Estimates for ideal, clean interfaces

1. rhombohedral Ni3C(10-14) grown on B2 ThTe(110): ML-r2SCAN+rVV10 interface separation energy 3.43 J m-2
2. F-43m AlAs(111)A on P63/mmc SrIn2P2(0001): ML-r2SCAN+rVV10 interface separation energy 1.2 J m-2